Properties predicted by machine learning for materials that may not exist (not calculations):

Compound & Symmetry & Theory & Resistivity ρ at 300 K [uOhm cm] \\
\hline
hexagonal KW$_{19}$N$_{30}$ & P$\bar{6}$2m & ML-DFT-r2SCAN & 119 \\